Estimates from a network trained on simulations for known or invented materials (not simulated directly).

hexagonal Na2Se (P6_3/mmc)
functional: ML-r2SCAN + SOC
k-linear spin-splitting coefficient of the valence band: 0.0000 eV Å

orthorhombic Cs2Rb4Cd2Si3O11 (Cmc2_1)
functional: ML-r2SCAN + SOC
k-linear spin-splitting coefficient of the valence band: 0.0590 eV Å